{"formula": "BaGe on 6H-SiC(0001)", "xc": "ML-r2SCAN", "specific interface energy γi [J/m^2]": 1.89}
{"formula": "ZnTe (001) covered by CaGe", "xc": "ML-r2SCAN", "specific interface energy γi [J/m^2]": -0.77}
{"formula": "InGaP2 (001) covered by Hf5Sn3", "xc": "ML-r2SCAN", "specific interface energy γi [J/m^2]": -0.34}
{"formula": "BP (110) covered by Cr3Ga", "xc": "ML-r2SCAN", "specific interface energy γi [J/m^2]": 2.20}